Rough figures, taken from calculations and perturbed at random.

For H as an interstitial at the interface of Si0.75Ge0.25 on Si(001) (1.69×10¹⁴ per cm²) (remark: the alloy is an ordered stand-in), the segregation energy (from the interior of Si0.75Ge0.25) expected from approximate HSE06 hybrid DFT is about -0.03 eV.
Within approximate r2SCAN meta-GGA, the energy relative to the main interface site (in place of Si, in the third atomic layer of Si) for Mg substituting for Ge or Si at the Ge/Si(110) heterointerface (2D concentration of 1.59×10¹⁴ atoms per cm²) comes to 0.92 eV.
Approximate HSE06+SOC shift of the electron barrier for Ga_Si at the a-Ti0.50Si0.50/Si contact (sample 11, plane 1, site 1, neighbours: 3 Ti, 3 Si): 0.1 eV.
Our approximate HSE06 hybrid DFT estimate of the binding energy (positive if they attract) (between neutral defects) for a substitutional S atom complexed with a substitutional S atom in germanium is 1.92 eV.
The approximate HSE06 hybrid DFT functional places the binding energy (positive if they attract) (between neutral defects) for F incorporated on the C sublattice complexed with Ti incorporated on the Si sublattice in 4H-silicon carbide (P6_3mc) at 2.05 eV.
Within the approximate PBE0 approximation, the binding energy (positive if they attract) (H_i(-1) + H_i(+1) → H_i–H_i(0)) for a H interstitial defect complexed with a H interstitial defect in beta-silicon nitride takes the value about 2.8 eV.
The short answer is that the approximate PBE0 transition level above valence band (-5/-7) for W incorporated on the Hf sublattice complexed with a missing Hf atom in ordered Hf0.5Zr0.5O2 (Pc, compositionally ordered alloy) (remark: W_Hf–v_Hf(-5) may not be converged; some electrons of W_Hf–v_Hf(-7) may be the host's own; W_Hf–v_Hf(-7) may not be converged; W_Hf–v_Hf can rearrange into a lower defect; a level of W_Hf–v_Hf may be missing) is about 5.3 eV.
With the approximate HSE06 hybrid DFT functional, the transition level above valence band (0/-1) for Cu on Zn's site in wurtzite ZnO (P63mc) (remark: at or just beyond a band edge in HSE06) works out to 2.48 eV.
The approximate r2SCAN meta-GGA prediction for the segregation energy (from the interior of Si) of S substituting for Ge or Si at the Si0.5Ge0.5/Si(111) heterointerface (2D concentration of 1.95×10¹⁴ atoms per cm²) (remark: the alloy is an ordered stand-in) is about 0.0 eV.
The binding energy (positive if they attract) (between neutral defects) for S incorporated on the O sublattice complexed with Sc incorporated on the Hf sublattice in monoclinic hafnium oxide (remark: a level of S_O–Sc_Hf may be missing), according to approximate HSE06 hybrid DFT, is about 2.47 eV.
